These calculated values have been blurred a little, so none is exact

InGaZnO4 (P2/m), vanadium migration by the interstitial mechanism, ordered crystalline, charge +4, unpaired electrons: 1 by approximate HSE06 hybrid DFT (remark: In r2SCAN a form with the displaced host atom further from the guest, or the host further rearranged, lies up to 0.4 eV below the lowest compact form) → migration barrier (along [0 1 0]) 0.8 eV
monoclinic zirconia (P2_1/c), manganese hopping between interstitial positions, charge state +2, unpaired electrons: 3 by approximate r2SCAN meta-GGA (remark: If the spin changes on the way, to 5 unpaired electrons, the barrier in r2SCAN could be as low as 2.84 eV; If the spin changes on the way, to 5 unpaired electrons, the barrier in HSE06 could be as low as 2.46 eV) → migration barrier (along [1 0 1]) 3.11 eV
α-quartz germanium dioxide (P3_121), ruthenium hopping between interstitial positions, charge state +1, unpaired electrons: 3 by approximate HSE06 hybrid DFT → migration barrier (along [0 0 1]) 0.1 eV
hexagonal lanthanum oxide (P-3m1), aluminum hopping between interstitial positions, charge state +3 by approximate r2SCAN meta-GGA (remark: The lowest form distorts the whole of the smaller supercell, so paths through it had only the larger one's lighter search; The lowest form's or the saddle's largest moves, in the smaller cell and then in HSE06, add up to over 0.8 Å, so HSE06's value is less sure) → migration barrier (within the (0 0 1) plane) 1.04 eV
β-gallium oxide (C2/m), lanthanum hopping between interstitial positions, charge state +3 by approximate r2SCAN meta-GGA (remark: r2SCAN's barrier changed by +0.32 eV from the smaller supercell to the larger, so it may not be converged in the cell's size; In r2SCAN a form with the displaced host atom further from the guest, or the host further rearranged, lies up to 0.8 eV below the lowest compact form; The r2SCAN search in 90 sites also met a path whose top is at only about 1.1 eV) → migration barrier (along [0 1 0]) 1.44 eV
tetragonal tin monoxide (P4/nmm), magnesium hopping between interstitial positions, charge state +2 by approximate r2SCAN meta-GGA (remark: r2SCAN's barrier changed by +0.50 eV from the smaller supercell to the larger, so it may not be converged in the cell's size) → migration barrier (in all three dimensions) 1.14 eV
HfSiO4 (I41/amd), K migration by the interstitial mechanism, zircon-type, charge +1 by approximate r2SCAN meta-GGA → migration barrier (along [0 0 1]) 0.02 eV
orthorhombic disilicon dinitride oxide (Cmc2_1), tantalum hopping between interstitial positions, charge state +2, unpaired electrons: 3 by approximate HSE06 hybrid DFT → migration barrier (along [0 0 1]) 1.12 eV